Estimates for ideal, clean interfaces

{"compound": "P6̄m2 WC(101̄1) grown on Pm3̄m NbIr₃(110)", "method": "ML-predicted r2SCAN+rVV10", "work of separation [J/m²]": 5.6}
{"compound": "P43212 ZnP2(001) on Fm-3m Cs2PbCl6(100)", "method": "ML-predicted r2SCAN+rVV10", "work of separation [J/m²]": 0.33}